{"compound": "Rb2LiYbF6", "space_group": "P42/mcm, no. 132", "method": "ML-HSE06", "sub-bandgap reflectance": 0.033}
{"compound": "Cs2LiInBr6", "space_group": "R-3m, no. 166", "method": "ML-HSE06", "sub-bandgap reflectance": 0.08}